ML-r2SCAN+rVV10 predicts that monolayer ZrS3 on Ag(100) has an unrelaxed interfacial cleavage energy of 0.77 J/m².

ML-r²SCAN predicts that As-S-Se glass (37 at.% S and 17 at.% Se, balance As) (remark: a learned potential made the glass) has a static relative permittivity ε_r of 9.9.

ML-HSE06 with spin–orbit coupling predicts that AlAs0.9375P0.0625/Al0.6875Ga0.3125As0.625Sb0.375 on In0.75Al0.25P(001) (remark: this method failed a lab check) has a CBO (Al0.6875Ga0.3125As0.625Sb0.375 relative to AlAs0.9375P0.0625) of 0.37 eV.

ML-r2SCAN with HSE06's shift predicts that SiBaON glass (38.2 at.% Si, 1.6 at.% Ba, 24.7 at.% O and 35.5 at.% N) (remark: a learned potential made the glass; this method failed a lab check) has a predicted Tauc gap of 4.91 eV.

ML-r2SCAN+U+rVV10 predicts that LuCuO2 (P2/m) has a predicted band gap E_g of 2.54 eV.

ML-HSE predicts that ZrGe53 (F-43m) has a formation enthalpy of 0.03 eV atom⁻¹.

ML-r²SCAN gives YHf4Pt6 (Cmcm) an unscreened plasma frequency of 3.11 eV.

ML-r²SCAN gives SmGaS3 (Pnma) (T = 300 K) an isotopically pure κ_ph of 2.64 W/mK.

ML-r²SCAN predicts that a ZrMnPt6(201) slab (P4/mmm) has a surface energy σ of 2.08 J/m².

ML-r2SCAN+rVV10 predicts that the neutral point defect V_Se in Ba2YSe3 (C2/m) (at the Se-rich extreme) has a formation energy of 5.19 eV.

ML-r²SCAN gives Sm3WO6(BO3) (P6_3) (remark: without LO-TO splitting) a highest phonon wavenumber at q = 0 (without LO–TO splitting) of 1328 cm-1.

ML-r²SCAN gives Ag2CdGeTe3S (Cm) a G of 14.2 GPa.